Machine-learning estimates, not calculations

Formula & Space group & System & Functional & Result \\
\hline
BN & F-43m & nearest-neighbour configuration of the Co interstitial and the Na_i defect & estimated HSE06 & binding energy for Co_i(0) + Na_i(+1) → Co_i–Na_i(+1) 0.57 eV \\
α-Al2O3 & R-3c & complex of a silicon atom occupying an aluminum site and a cobalt atom at an interstitial site & ML-estimated HSE06 & binding energy when E_F lies at mid-gap -0.26 eV \\
SiGe, ordered as zinc blende (the real alloy is random) & - & N at a Ge site paired with a V_Si vacancy & ML-estimated HSE06 & complex binding energy for total charge -2 1.64 eV \\
monoclinic HfO2 & - & substitutional As on the O site and Ta substituting for Hf on neighbouring sites & estimated HSE06 & binding energy (positive if they attract) (As_O(-1) + Ta_Hf(+1) → As_O–Ta_Hf(0)) 0.75 eV \\
crystalline InGaZnO4, with Ga and Zn ordered in rows & - & Zr on the Ga sublattice immediately neighbouring Zr on the In sublattice & ML-estimated HSE06 & binding energy (positive if they attract) (Zr_Ga(+1) + Zr_In(+1) → Zr_Ga–Zr_In(+2)) -0.07 eV \\
diamond cubic Si & Fd-3m & complex of a F interstitial and a Na_i interstitial & ML-estimated HSE06 & binding energy with the Fermi level at the valence band's top -0.15 eV \\
wurtzite GaN & - & O interstitial in the first coordination shell of a single Y atom replacing Ga & estimated HSE06 & binding energy (positive if they attract) (between neutral defects) 0.54 eV \\
Ge-I & - & 1NN complex of one Ge atom in an interstitial position with a single Cu interstitial & surrogate HSE06 & neutral-state association energy 0.56 eV \\